Surrogate-model predictions

{"compound": "cubic AlP(110)/tetragonal ZnSiAs2(110)", "method": "surrogate r2SCAN+rVV10", "interfacial work of separation [J/m2]": 2.02}
{"compound": "trigonal GeO2(10-10)/cubic ZnAl2O4(111)", "method": "surrogate r2SCAN+rVV10", "interfacial work of separation [J/m2]": 2.68}
{"compound": "P63/mmc Tm(10-10) on C2/c LuNbO4(010)", "method": "surrogate r2SCAN+rVV10", "remark": "this method failed a lab check: work of separation", "interfacial work of separation [J/m2]": 1.8}
{"compound": "HfO2(001) (tetragonal zirconia type)/AgMg(110) interface", "method": "surrogate r2SCAN+rVV10", "remark": "this method failed a lab check: a work of adhesion's change between two substrates", "interfacial work of separation [J/m2]": 1.05}